Machine-learning estimates, not calculations

[ML-predicted HSE06] polar orthorhombic HfO2, interstitially diffusing S [0]: hopping barrier for long-range diffusion = 1.02 eV
[surrogate HSE06] diamond cubic Si [Fd-3m], extra Cu atom between lattice sites immediately neighbouring interstitial Mn (remark: shallow levels aren't counted): +2/+1 level below the conduction band minimum = 0.62 eV
[surrogate HSE06] wurtzite AlN, 1NN complex of the Al monovacancy with the N interstitial: binding energy (positive if they attract) (between neutral defects) = 4.38 eV
[estimated HSE06] 4H-SiC, substitutional Ni on the Si sublattice next to interstitial O (remark: shallow levels aren't counted): ε(+1/0) above the valence band maximum = 0.4 eV
[estimated HSE06] alpha-quartz SiO2 [P3221], complex of a Cu_i interstitial and an extra, interstitial K atom: charge-neutral pair binding energy = 4.17 eV
[ML-estimated r2SCAN] ZrSiO4 [I41/amd], interstitial Ga atom carrying total charge +3, zircon-type: long-range migration barrier = 0.31 eV
[ML-HSE06] InGaZnO4 [P2/m], Ag_Ga-Mg_In pair, an ordered alloy: fixed-charge binding energy (q = +1) = 0.43 eV
[ML-predicted r2SCAN] HfSiO4 [I41/amd], N migration by the interstitial mechanism, zircon-type, charge +1: long-range migration barrier = 1.62 eV
[ML-estimated HSE06] bulk 2H-WS2, Ga on W's site next to Re on W's site (remark: shallow levels aren't counted): -1/-2 thermodynamic level (from VBM) = 0.67 eV
[estimated HSE06] MgO [Fm-3m], interstitial F next to interstitial H (remark: shallow levels aren't counted): ε(+1/0) referenced to the valence band edge = 0.47 eV
[surrogate r2SCAN] Mo, Sb_Mo-V_Mo pair, bcc: migration enthalpy = 1.73 eV
[surrogate r2SCAN] CoSi2 [Fm-3m], Cr_Co with a neighbouring V_Co, fluorite-type: activation energy for migration = 2.45 eV
[estimated HSE06] BN [F-43m], substitutional Li on the B site adjacent to the Mg-on-B substitution (remark: shallow levels aren't counted): -2/-3 level relative to the VBM = 3.19 eV
[ML-predicted HSE06] A-type La2O3, complex of a C atom occupying a La site and P on the La site: binding energy associated with C_La(+3) + P_La(+2) → C_La–P_La(+5) = 0.7 eV
[ML-predicted HSE06] wurtzite GaN, nearest-neighbor pair of a N_i interstitial and substitutional Ag on the Ga sublattice (remark: shallow levels aren't counted): transition level above valence band (+2/+1) = 0.36 eV
[surrogate HSE06] cubic ZnS, nearest-neighbour configuration of the Cl_i defect and the As_S substitutional defect: binding energy of the pair in charge state +2 = 0.41 eV